Estimates, from a fitted model

ML-estimated volume modulus [gigapascals]
Cr8PtO8: 160
CsEuFe4Sb4: 39
Cs3BaS8: 17
Ba0.42Ni4Sb5.25Sn6.75: 80
K2P3Ge3: 30
Ca3PbO5: 110
Zr0.97Se1.88S0.12: 37
Ru2SeGe: 150